# Neural-network predictions for materials that may not exist (not simulated directly)

We ran ML-r2SCAN+rVV10 on C₄H₉BO (P2₁/c) and found that its effective mass of holes is 8.3 mₑ. When Rb₂ReFBr₅ (P2₁/c) is calculated with ML-r2SCAN+rVV10, the effective mass of holes is 7.4 mₑ.